Estimates, from a fitted model

Columns: ML-estimated elastic constant C12 [GPa]; ML-estimated enthalpy of formation from the elements [eV/atom]
AgBiCl6Rb2 20.9 -1.5
FSbY (#216) 49.5 -2.5
TaN0.9016Al0.0784 184 -1.1
La0.9Ni0.1Ag 41.9 -0.26
Nb0.26Rh2.74 167 -0.16
Sn8Cr5 41.5 -0.02
Fe0.02Cr0.98N0.98 104 -0.71
Zn3Gd2O6 115 -2.7
Ti0.6In0.4 78 -0.25
Eu0.04Ba0.96O 44.6 -2.9
ZrGa1.8Al1.2 81 -0.55
Li6Sb2PS7Br3 16.3 -1.0
Rh3Sr 103 -0.17
Lu0.07Gd0.93 24.8 -0.09
Au0.07Pd0.93 154 -0.01
Ta0.7Co0.3PbO3 89 -2.2